Formula & Symmetry & Case & Theory & Remark & Result \\
\hline
amorphous Zr63Ga27Ti10 oxide & - & - & ML-r2SCAN with HSE06's shift & a learned potential made the glass; this method failed a lab check & estimated E$_{g}$ (Tauc) 4.57 eV \\
amorphous Sb$_{0.27}$Se$_{0.36}$S$_{0.37}$ & - & - & ML-r2SCAN with HSE06's shift & a learned potential made the glass; this method failed a lab check & estimated E$_{g}$ (Tauc) 1.40 eV \\
amorphous In61Zn18Ga13Si8 oxide & - & - & ML-r2SCAN+rVV10 & a learned potential made the glass & modulus of elasticity in tension 103 GPa \\
Ti$_{5}$Si$_{3}$/AlN (000$\bar{1}$) Schottky contact & - & - & ML-r2SCAN with HSE06 band edges & this method failed a lab check & Schottky barrier height for electrons 2.50 eV \\
CsPdTeO6 & P312 & - & ML-DFT-r2SCAN & - & formation enthalpy -0.95 eV per atom \\
1L-phosphorene on a Cu (110) electrode & - & - & ML-r2SCAN+rVV10 with HSE06 band edges & this method failed a lab check & Schottky barrier height for electrons 0.44 eV \\
monolayer PtS2 on Ca2N & - & - & ML-r2SCAN+rVV10 & - & energy per unit area to separate the interface into unrelaxed slabs 2.19 J m⁻² \\
MnCoRhGe & F$\bar{4}$3m, No. 216 & $\mathrm{V_{Co}}^{0}$, Co-rich limit & ML-DFT-r2SCAN & - & formation enthalpy 0.36 eV \\
Sr$_{2}$SbBr & R$\bar{3}$m, No. 166 & (0001)-oriented surface & ML-DFT-r2SCAN & - & IP 4.05 eV \\
InVGa$_{2}$ & Cmcm, No. 63 & (130)-oriented surface & ML-DFT-r2SCAN & - & work function φ 4.23 eV \\
LiReO$_{4}$ & P$\bar{1}$, No. 2 & (001)-oriented surface, from the bulk band edges & ML-DFT-HSE06 & - & IP 9.35 eV \\
Y$_{3}$Pt$_{12}$Zn & P4/mmm, No. 123 & - & ML-DFT-r2SCAN & - & G 70 GPa \\
YAl$_{3}$Zr$_{3}$ & P6$_{3}$/m, No. 176 & - & ML-DFT-r2SCAN & - & formation enthalpy -0.41 eV per atom \\
monolayer MoSe2 on VTe2 & - & - & ML-r2SCAN+rVV10 & - & energy per unit area to separate the interface into unrelaxed slabs 0.30 J m⁻² \\
Ir (111) on CsAu (110) & - & - & ML-r2SCAN+rVV10 & this method failed a lab check & work per unit area to separate the interface into two free surfaces 1.54 J m⁻² \\
Na3TaO4 & C2/c & Ti on Ta's site & ML-DFT-HSE06 & further charges may be stable & (0/-) acceptor level above the valence band 1.47 eV \\
a-ZrO$_{2}$–crystalline NbW interface & - & - & ML-DFT-r2SCAN & a learned potential made the glass & work per unit area to separate the interface without relaxation 3.30 J m⁻² \\
Co$_{9}$Y$_{7}$N$_{24}$ & Pmm2, No. 25 & - & ML-DFT-r2SCAN & - & formation enthalpy -0.53 eV per atom \\
AgIn(SO4)2 & R-3 & - & ML-DFT-r2SCAN & - & formation enthalpy -1.42 eV per atom \\
GeO$_{2}$ & P4$_{2}$/mnm, No. 136 & $\mathrm{N_{O}}$ & ML-DFT-r2SCAN & further charges may be stable & (0/-) acceptor level above the valence band 2.26 eV \\
a-Al$_{2}$O$_{3}$–Co$_{3}$Rh interface & - & - & ML-DFT-r2SCAN & a learned potential made the glass & work per unit area to separate the interface without relaxation 1.60 J m⁻² \\
LaVO$_{4}$ (010) on top of BaS$_{3}$ (101) & - & - & ML-r2SCAN+rVV10 with HSE06 band edges & - & valence band offset (LaVO$_{4}$ relative to BaS$_{3}$) -3.02 eV \\
RbGd$_{2}$CuSe$_{4}$ & Cmcm, No. 63 & $\mathrm{V_{Rb}}$, in the growth environment that most promotes this defect & ML-r2SCAN with HSE06 band edges & further charges may be stable & E$_{form}$ (E$_{F}$ at midgap) 0.08 eV \\
Ga & I4/mmm, No. 139 & dilute Rh dopant & ML-DFT-r2SCAN & - & ΔH$_{sol}$ (elemental solute reference) -1.15 eV \\